{"formula": "monoclinic CuBiSrS3", "sg": "P2_1/m", "xc": "ML-r²SCAN", "estimated band-gap deformation potential dE_g/d ln V [eV]": -3.88}
{"formula": "trigonal CaBa2Se3", "sg": "P-3m1", "xc": "ML-r2SCAN+rVV10", "estimated band-gap deformation potential dE_g/d ln V [eV]": 2.09}
{"formula": "monoclinic VInF6", "sg": "C2", "xc": "ML-r2SCAN+U", "estimated band-gap deformation potential dE_g/d ln V [eV]": 0.26}
{"formula": "orthorhombic Na3SbF8", "sg": "C222", "xc": "ML-r2SCAN+rVV10", "estimated band-gap deformation potential dE_g/d ln V [eV]": 0.12}
{"formula": "Sr2ZnAsN", "sg": "P21/m", "xc": "ML-r2SCAN+rVV10", "estimated band-gap deformation potential dE_g/d ln V [eV]": 0.73}
{"formula": "tetragonal ZnMg2GeSe4", "sg": "I-42m", "xc": "ML-r2SCAN+rVV10", "estimated band-gap deformation potential dE_g/d ln V [eV]": 1.92}
{"formula": "rhombohedral ordered Hg0.25Zn0.75Te0.25Se0.75", "sg": "R3m", "xc": "ML-r2SCAN+rVV10", "estimated band-gap deformation potential dE_g/d ln V [eV]": -2.35}
{"formula": "KSe3O5N4H", "sg": "P-1", "xc": "ML-r²SCAN", "estimated band-gap deformation potential dE_g/d ln V [eV]": 1.02}
{"formula": "triclinic C6H14Sb3N2NaO8", "sg": "P-1", "xc": "ML-r2SCAN+rVV10", "estimated band-gap deformation potential dE_g/d ln V [eV]": 1.80}
{"formula": "Ca2TiMoO6", "sg": "P21/c", "xc": "ML-r2SCAN+U", "estimated band-gap deformation potential dE_g/d ln V [eV]": 1.06}
{"formula": "tetragonal Mg2Te2O5Cl2", "sg": "P-4", "xc": "ML-r²SCAN", "estimated band-gap deformation potential dE_g/d ln V [eV]": 1.87}
{"formula": "cubic Be3HgTe4", "sg": "P-43m", "xc": "ML-r²SCAN", "estimated band-gap deformation potential dE_g/d ln V [eV]": 1.15}